These calculated values have been blurred a little, so none is exact.

According to approximate r²SCAN+rVV10, the work of interfacial separation for a Pd₃Te₂(010)/CoPt(100) junction equals 2.03 J/m².
Within the approximate r²SCAN+rVV10 approximation, the work of interfacial separation for a GaSb(111)A/MgTiO₃(0001) junction takes the value about 1.09 J/m².
Approximate r²SCAN+rVV10 work of interfacial separation for I41/amd BaCu2O2(001) on F-43m AlP(110): 1.1 J/m².
We report the approximate r²SCAN+rVV10 work of interfacial separation for an Ir₃Si(001)/hexagonal C(0001) junction as about 1.1 J/m².
Property: work of separation (WoS); system: Bi(0001) on MoO2(−101) (tugarinovite structure); approximate r²SCAN+rVV10 value: 0.47 J/m².
The predicted work of interfacial separation for a Zr₅Ge₃(101̄0)/MgAl₂O₄(110) junction (remark: this method failed a lab check: work of separation), using approximate r²SCAN+rVV10, is 2.4 J/m².
Approximate r²SCAN+rVV10 predicts the work of interfacial separation for a PdSb₂(111)/Ir₄Si₅(001) junction to be 2.36 J/m².
